ML-r²SCAN predicts that the a-ZrO₂/largely disordered LuV interface (remark: a learned potential made the glass) has a unrelaxed work of separation of 4.91 J/m². ML-r²SCAN gives crystalline Ta3WC4 on amorphous HfSiO4 (remark: a learned potential made the glass) a unrelaxed work of separation of 1.18 J/m². ML-r²SCAN predicts that CaSc on amorphous HfO2 (remark: a learned potential made the glass) has a unrelaxed work of separation of 3.35 J/m². ML-r²SCAN predicts that the a-HfSiO₄/Al₃Tl interface (remark: a learned potential made the glass) has a unrelaxed work of separation of 0.77 J/m². ML-r²SCAN gives the a-ZrO₂/SrCa interface (remark: a learned potential made the glass) a unrelaxed work of separation of 3.18 J/m². ML-r²SCAN predicts that the a-ZrO₂/PbTa interface (remark: a learned potential made the glass) has a unrelaxed work of separation of 0.37 J/m². ML-r²SCAN predicts that the a-ZrO₂/SbY interface (remark: a learned potential made the glass) has a unrelaxed work of separation of 2.05 J/m². ML-r²SCAN gives crystalline Ta3TiN4 on amorphous HfO2 (remark: a learned potential made the glass) a unrelaxed work of separation of 1.28 J/m². ML-r²SCAN predicts that the a-Al₂O₃/crystalline Al₃Pt interface, interfacial oxygen 2 nm⁻² (remark: a learned potential made the glass) has a unrelaxed work of separation of 2.31 J/m². ML-r²SCAN gives the a-ZrO₂/crystalline VC interface, interfacial oxygen 7 nm⁻² (remark: a learned potential made the glass) a unrelaxed work of separation of 3.54 J/m². ML-r²SCAN predicts that the a-Al₂O₃/AuNb interface, interfacial oxygen 4.5 nm⁻² (remark: a learned potential made the glass) has a unrelaxed work of separation of 2.38 J/m². ML-r²SCAN gives the a-SiO₂/largely disordered MoZn interface (remark: a learned potential made the glass) a unrelaxed work of separation of 0.93 J/m².